# Properties predicted by machine learning for real and hypothetical materials (not calculations)

| formula | symmetry | case | functional | adsorption energy of atomic hydrogen at the GGA-RPBE level [eV] |
|---|---|---|---|---|
| gadolinium sodium selenide Gd3NaSe | Pm-3m, no. 221 | (211) face | ML-RPBE | -0.8 |